formula; space group; system; method; remark; ionization energy [eV]
(01-18) BiMg2SbO6 surface; #146; -; ML-DFT (r2SCAN); -; 5.84
CsGdF4; Cmcm; (001) surface; ML-DFT (r2SCAN); -; 7.04
(210) CaIn2S4 surface; #134; -; ML-DFT (r2SCAN); -; 6.17
(11-20) Na4AlNH4 surface; #160; -; ML-r2SCAN+rVV10; -; 2.97
(120) CdIn4Sb4S surface; #82; -; ML-r2SCAN+rVV10; -; 4.88
CsSr2Sb3O10; P4/mmm; (100) surface; ML-DFT (r2SCAN); -; 5.59
(210) antiperovskite Ca3PN surface; #62; -; ML-r2SCAN+rVV10; -; 2.65
(010) CsNdZnSe3 surface; #63; -; ML-r2SCAN+rVV10; 4f levels left out; 3.34
(100) ordered Mg0.5Cd0.5SnP2 surface; #82; -; ML-r2SCAN+rVV10; -; 5.27
(10-12) Ca4MgSb2As4 surface; #149; -; ML-DFT (r2SCAN); -; 3.90
euclase (BeAlSiO4(OH)); -; (001) surface plane; ML-r2SCAN+rVV10; -; 7.17
Mg9Al2P8; Cc; (11-1) surface; ML-DFT (r2SCAN); -; 4.59
(100) Na2CuPS4 surface; #82; -; ML-r2SCAN+rVV10; -; 5.49
(101) K5AgI4 surface; #139; -; ML-r2SCAN+rVV10; -; 3.75
(11-1) VNi3AsO8 surface; #8; -; ML-r2SCAN+U; -; 6.77
Na2Mg4(O2)5; P21/c; (100) surface; ML-DFT (r2SCAN); -; 4.42
(010) K3LiPtO4 surface; #15; -; ML-DFT (r2SCAN); -; 2.59
(010) NaYMgMoO6 surface; #7; -; ML-DFT (r2SCAN); -; 6.44
(0001) Sb2GeSe4 surface; #166; -; ML-r2SCAN+rVV10; -; 5.36
(131) Ba5NiO6 surface; #12; -; ML-DFT (r2SCAN); -; 2.85
Ce6Ti3Te3WN12; Pbca; (001) surface; ML-DFT (r2SCAN); -; 5.11
NiFe2O4; P4122; (110) surface; ML-r2SCAN+U; -; 5.46
(100) Li3RhF6 surface; #14; -; ML-DFT (r2SCAN); -; 6.18
(11-20) Rb15Ga(BF4)Br15 surface; #160; -; ML-r2SCAN+rVV10; -; 5.06